Estimated by a model fitted to DFT

formula & method & remark & work of separation [J m⁻²] \\
\hline
I4/mmm Sr4As2O(001) on P63/mmc InSe(0001) & ML-predicted r²SCAN+rVV10 & - & 0.45 \\
P3121 BaZnO2(10-10) on R-3m CuRhO2(10-14) & ML-predicted r²SCAN+rVV10 & - & 1.74 \\
cubic HfIr3(111) on top of hexagonal Sm(0001) & ML-predicted r²SCAN+rVV10 & - & 4.03 \\
Fm-3m TiN(100) on I41/amd ThCl4(101) & ML-predicted r²SCAN+rVV10 & this method failed a lab check: work of separation & 0.45 \\
Ce(001) on N-terminated Ta2N(0001) & ML-predicted r²SCAN+rVV10 & this method has passed no lab check, and failed one on pairs that react & 3.63 \\
cubic Na(111) on top of cubic DyH2(110) & ML-predicted r²SCAN+rVV10 & - & 0.71 \\
C2/m CuAl(11-2) on Fm-3m Ag(110) & ML-predicted r²SCAN+rVV10 & - & 2.19 \\
cubic ErMg(111) on top of cubic RhSi(110) & ML-predicted r²SCAN+rVV10 & - & 3.31 \\